{"compound": "P-4m2 AlInAs2(112) [zincblende (110)] on Pm-3m SrHg(110), fit 4", "method": "ML-r²SCAN+rVV10", "remark": "this method failed a lab check", "work of separation [J m-2]": 1.35}
{"compound": "I4/mmm MoSi2(110) grown on Fm-3m Ni(110)", "method": "ML-r²SCAN+rVV10", "remark": "this method failed a lab check", "work of separation [J m-2]": 4.48}
{"compound": "C2/c MgGeO3(110) grown on P6_3/mmc BN(0001)", "method": "ML-r²SCAN+rVV10", "remark": "this method failed a lab check", "work of separation [J m-2]": 0.31}
{"compound": "Fm-3m Pt(111) grown on Pa-3 PdAs2(111)", "method": "ML-r²SCAN+rVV10", "remark": "this method failed a lab check", "work of separation [J m-2]": 3.06}
{"compound": "P-43m Cu3TaSe4(110) on Pm-3m SrTiO3(110), fit 2", "method": "ML-r²SCAN+rVV10", "remark": "this method failed a lab check", "work of separation [J m-2]": 0.80}
{"compound": "I4/mcm Cr5B3(112) on Fm-3m Ag(111)", "method": "ML-r²SCAN+rVV10", "remark": "this method failed a lab check", "work of separation [J m-2]": 2.84}
{"compound": "Im-3m W(110) grown on P-6m2 MoP(10-10), coincidence cell 3", "method": "ML-r²SCAN+rVV10", "remark": "this method failed a lab check", "work of separation [J m-2]": 4.73}
{"compound": "Pm-3m BaMoO3(110) on P-3m1 Ge2As2Te5(0001)", "method": "ML-r²SCAN+rVV10", "remark": "this method failed a lab check", "work of separation [J m-2]": 0.51}
{"compound": "Pm-3m ScPd3(100) on Pnma BaSi2O5(100)", "method": "ML-r²SCAN+rVV10", "remark": "this method failed a lab check", "work of separation [J m-2]": 0.70}
{"compound": "Pnma K2SO4(001) grown on R-3m AgInO2(01-12)", "method": "ML-r²SCAN+rVV10", "remark": "this method failed a lab check", "work of separation [J m-2]": 0.56}
{"compound": "R-3c Al2O3(0001) grown on I-42d CuGaS2(101)", "method": "ML-r²SCAN+rVV10", "remark": "this method failed a lab check", "work of separation [J m-2]": 0.84}
{"compound": "P2_1/c MoO2(010) grown on Ibam SiS2(010)", "method": "ML-r²SCAN+rVV10", "remark": "this method failed a lab check", "work of separation [J m-2]": 0.15}
{"compound": "Ia-3 Lu2O3(100) grown on Fd-3m Si(110)", "method": "ML-r²SCAN+rVV10", "remark": "this method failed a lab check", "work of separation [J m-2]": 1.88}
{"compound": "Cc Cu2GeSe3(010) grown on P6_3/mmc K3Sb(10-11)", "method": "ML-r²SCAN+rVV10", "remark": "this method failed a lab check", "work of separation [J m-2]": 0.83}
{"compound": "P6_3/mmc Zr(0001) grown on Fm-3m TaN(100)", "method": "ML-r²SCAN+rVV10", "remark": "this method failed a lab check", "work of separation [J m-2]": 3.71}
{"compound": "I4/mmm In(101) grown on Fm-3m Ir(111), coincidence cell 3", "method": "ML-r²SCAN+rVV10", "remark": "this method failed a lab check", "work of separation [J m-2]": 3.07}
{"compound": "P-3m1 La2O2S(0001) grown on R-3m Bi2Te2S(0001)", "method": "ML-r²SCAN+rVV10", "remark": "this method failed a lab check", "work of separation [J m-2]": 0.31}
{"compound": "P4/mmm TiAlN2(001) [rock salt (100)] grown on Cmcm Y3Ge4(001)", "method": "ML-r²SCAN+rVV10", "remark": "this method failed a lab check", "work of separation [J m-2]": 1.77}
{"compound": "P-62m CaP(10-10) grown on Pn-3m Cu2O(110)", "method": "ML-r²SCAN+rVV10", "remark": "this method failed a lab check", "work of separation [J m-2]": 2.41}
{"compound": "F-43m CdTe(111)B on Fm-3m NaBr(110)", "method": "ML-r²SCAN+rVV10", "remark": "this method failed a lab check", "work of separation [J m-2]": 0.38}
{"compound": "I4/mmm MoSi2(110) grown on R-3m Bi(0001)", "method": "ML-r²SCAN+rVV10", "remark": "this method failed a lab check", "work of separation [J m-2]": 1.12}
{"compound": "Pm-3m ScPt(110) grown on P-3m1 Ba3MgNb2O9(0001)", "method": "ML-r²SCAN+rVV10", "remark": "this method failed a lab check", "work of separation [J m-2]": 1.54}
{"compound": "I4/mmm Ca2ZnN2(001) grown on P6_3mc AlN(11-20)", "method": "ML-r²SCAN+rVV10", "remark": "this method failed a lab check", "work of separation [J m-2]": 1.77}
{"compound": "Cmc21 MoP2(111) on I-42d AgAlTe2(110)", "method": "ML-r²SCAN+rVV10", "remark": "this method failed a lab check", "work of separation [J m-2]": 0.95}